| Compound | Theory | Result |
|---|---|---|
| tetragonal CuGaS2(101)/orthorhombic Bi2Al4O9(001) | ML-r2SCAN+rVV10 with HSE06 band edges | Ev(CuGaS2) - Ev(Bi2Al4O9) 1.5 eV |
| Fm-3m KF(100) on R-3m CuAlO2(01-12) | ML-r2SCAN+rVV10 with HSE06 band edges | Ev(KF) - Ev(CuAlO2) -4.6 eV |
| cubic BaO(100)/tetragonal InGaSb2(100) [zincblende (110)] | ML-r2SCAN+rVV10 with HSE06 band edges | Ev(BaO) - Ev(InGaSb2) -1.9 eV |
| P-4m2 HgCdTe2(100) [zincblende (110)] on 6H SiC(10-10) | ML-r2SCAN+rVV10 with HSE06 band edges | Ev(HgCdTe2) - Ev(SiC) 1.0 eV |
| cubic MgS(100)/cubic InSb(111)A | ML-r2SCAN+rVV10 with HSE06 band edges | Ev(MgS) - Ev(InSb) -2.2 eV |
| Pm-3m BaZrO3(110) on I-42d AgGaS2(110) | ML-r2SCAN+rVV10 with HSE06 band edges | Ev(BaZrO3) - Ev(AgGaS2) -1.9 eV |
| Ia-3 La2O3(110) on Fd-3m Ge(100) | ML-r2SCAN+rVV10 with HSE06 band edges | Ev(La2O3) - Ev(Ge) -3.5 eV |
| cubic BaO(100)/orthorhombic BaCO3(101) | ML-r2SCAN+rVV10 with HSE06 band edges | Ev(BaO) - Ev(BaCO3) 2.2 eV |
| cubic La2O3(110)/cubic ZnS(100) | ML-r2SCAN+rVV10 with HSE06 band edges | Ev(La2O3) - Ev(ZnS) -1.3 eV |
| P-4m2 AlInAs2(100) [zincblende (110)] on I4mm BaSrTi2O6(100) [perovskite (110)] | ML-r2SCAN+rVV10 with HSE06 band edges | Ev(AlInAs2) - Ev(BaSrTi2O6) 3.2 eV |
| P-3m1 BaMg2As2(0001) on I41/a BaMoO4(001) | ML-r2SCAN+rVV10 with HSE06 band edges | Ev(BaMg2As2) - Ev(BaMoO4) 4.4 eV |
| tetragonal Sr3SiO5(100)/cubic GeTe(100) | ML-r2SCAN+rVV10 with HSE06 band edges | Ev(Sr3SiO5) - Ev(GeTe) -2.3 eV |
| tetragonal AlInAs2(001) [zincblende (100)]/tetragonal BaSrTi2O6(110) [perovskite (100)] | ML-r2SCAN+rVV10 with HSE06 band edges | Ev(AlInAs2) - Ev(BaSrTi2O6) 2.3 eV |
| rhombohedral CdCN2(01-12)/cubic PbSe(110) | ML-r2SCAN+rVV10 with HSE06 band edges | Ev(CdCN2) - Ev(PbSe) -1.0 eV |
| hexagonal MoTe2(0001)/cubic YNiBi(110) | ML-r2SCAN+rVV10 with HSE06 band edges | Ev(MoTe2) - Ev(YNiBi) -0.9 eV |
| hexagonal K3P(10-10)/rhombohedral GeSb2Te4(0001) | ML-r2SCAN+rVV10 with HSE06 band edges | Ev(K3P) - Ev(GeSb2Te4) 0.1 eV |